Estimates for ideal, clean interfaces

{"compound": "P213 RhSi(111) on I4/mmm Mn2Au(001)", "method": "surrogate r2SCAN+rVV10", "work of separation [J/m²]": 3.63}
{"compound": "Pbam Y4C5(100) on Pm-3m CsBr(110)", "method": "surrogate r2SCAN+rVV10", "remark": "this method failed a lab check: work of separation", "work of separation [J/m²]": 0.57}
{"compound": "ScAl3(111) on Ba2SnO4(001)", "method": "surrogate r2SCAN+rVV10", "remark": "this method failed a lab check: work of separation", "work of separation [J/m²]": 0.86}
{"compound": "Sb(0001) on LiTaO3(11−20) (lithium niobate structure)", "method": "surrogate r2SCAN+rVV10", "remark": "this method failed a lab check: a work of adhesion's change between two substrates", "work of separation [J/m²]": 0.34}
{"compound": "Sc3InN(111) on LaTe(100)", "method": "surrogate r2SCAN+rVV10", "work of separation [J/m²]": 1.41}
{"compound": "cubic HfO2(110) on Nd2O2S(0001)", "method": "surrogate r2SCAN+rVV10", "work of separation [J/m²]": 1.71}
{"compound": "AuSn4(110) on NbP(001)", "method": "surrogate r2SCAN+rVV10", "work of separation [J/m²]": 3.01}
{"compound": "NbB2(10-11) on Bi2Te3(0001)", "method": "surrogate r2SCAN+rVV10", "remark": "this method failed a lab check: work of separation", "work of separation [J/m²]": 0.72}
{"compound": "PdCoO2(01-15) on MgB9N(0001)", "method": "surrogate r2SCAN+rVV10", "remark": "this method failed a lab check: work of separation", "work of separation [J/m²]": 2.94}
{"compound": "CaAg(001) on ε-GaSe(0001)", "method": "surrogate r2SCAN+rVV10", "remark": "this method failed a lab check: work of separation", "work of separation [J/m²]": 0.67}
{"compound": "SiSe2(010) on cubic CuI(100)", "method": "surrogate r2SCAN+rVV10", "work of separation [J/m²]": 0.39}
{"compound": "V3B2(201) on SrTl(110)", "method": "surrogate r2SCAN+rVV10", "work of separation [J/m²]": 2.3}
{"compound": "Pm-3m LiTl(100) on R-3m PtCoO2(0001)", "method": "surrogate r2SCAN+rVV10", "work of separation [J/m²]": 4.3}
{"compound": "TaO2(110) on ZnGeP2(110)", "method": "surrogate r2SCAN+rVV10", "remark": "this method failed a lab check: work of separation", "work of separation [J/m²]": 1.04}
{"compound": "ZrB12(100) on Gd2BiO2(101)", "method": "surrogate r2SCAN+rVV10", "work of separation [J/m²]": 2.2}
{"compound": "cubic GaN(100) on InAs(110)", "method": "surrogate r2SCAN+rVV10", "work of separation [J/m²]": 2.34}
{"compound": "Pbam Ru5Si3(110) on P63mc PbI2(0001) [4H polytype]", "method": "surrogate r2SCAN+rVV10", "remark": "this method failed a lab check: work of separation", "work of separation [J/m²]": 0.87}
{"compound": "AlTi4N3(0001) on ScRh3(110)", "method": "surrogate r2SCAN+rVV10", "work of separation [J/m²]": 5.22}
{"compound": "Ti-terminated Ti2AlN(0001) (211 MAX type) with a Ga(010) overlayer", "method": "surrogate r2SCAN+rVV10", "remark": "this method has passed no lab check, and failed one on pairs that react", "work of separation [J/m²]": 3.87}
{"compound": "Ti3SiC2(0001) on NdCd(111)", "method": "surrogate r2SCAN+rVV10", "work of separation [J/m²]": 3.29}
{"compound": "W(110) on BaO-ended BaZrO3(001) (cubic perovskite structure)", "method": "surrogate r2SCAN+rVV10", "remark": "this method failed a lab check: a work of adhesion's change between two substrates", "work of separation [J/m²]": 1.04}
{"compound": "AgInO2(01-12) on Ag3PS4(100)", "method": "surrogate r2SCAN+rVV10", "work of separation [J/m²]": 0.85}
{"compound": "Nb2Se(001) on BaTe2(100)", "method": "surrogate r2SCAN+rVV10", "remark": "this method failed a lab check: work of separation", "work of separation [J/m²]": 0.82}
{"compound": "R-3c Fe2O3(10-11) on P4/mbm KAlF4(001)", "method": "surrogate r2SCAN+rVV10", "work of separation [J/m²]": 0.38}
{"compound": "Sm2O2Te(101) on CaF2(111)", "method": "surrogate r2SCAN+rVV10", "work of separation [J/m²]": 0.66}
{"compound": "LaRu2(100) on Cu3Au(100)", "method": "surrogate r2SCAN+rVV10", "work of separation [J/m²]": 3.41}
{"compound": "P213 PtAl(110) on Fm-3m Pd(111)", "method": "surrogate r2SCAN+rVV10", "work of separation [J/m²]": 3.79}
{"compound": "Cmcm ZrGe2(001) on P63/mmc GaSe(0001)", "method": "surrogate r2SCAN+rVV10", "remark": "this method failed a lab check: work of separation", "work of separation [J/m²]": 0.43}
{"compound": "CoSi2(111) on InBr(010)", "method": "surrogate r2SCAN+rVV10", "remark": "this method failed a lab check: work of separation", "work of separation [J/m²]": 0.62}
{"compound": "C2/c CaGa4O7(100) on P-3m1 La2O2S(0001)", "method": "surrogate r2SCAN+rVV10", "work of separation [J/m²]": 1.73}
{"compound": "P4/nmm LaCuOS(102) on Cmc21 BaMgF4(010)", "method": "surrogate r2SCAN+rVV10", "work of separation [J/m²]": 0.75}
{"compound": "W2C(101) (ζ-Fe2N type) with a CuZn(110) overlayer", "method": "surrogate r2SCAN+rVV10", "remark": "this method has passed no lab check, and failed one on pairs that react", "work of separation [J/m²]": 3.05}